{"compound": "sodium strontium thorium selenide (Na2SrThSe4)", "space_group": "P6_3mc", "method": "ML-DD-r2SCANH with spin-orbit coupling", "estimated band gap [eV]": 3.4}
{"compound": "Ag3(SO4)F", "space_group": "P-43m", "method": "ML-HSE06", "high-frequency relative permittivity": 3.1}
{"compound": "amorphous Si0.66B0.17Ca0.17O1.745", "method": "ML-r2SCAN", "remark": "a learned potential made the glass", "static k value": 5.3}
{"compound": "Gd2GeI2", "space_group": "P-3m1", "method": "ML-r2SCAN and r2SCAN+rVV10", "εs": 24}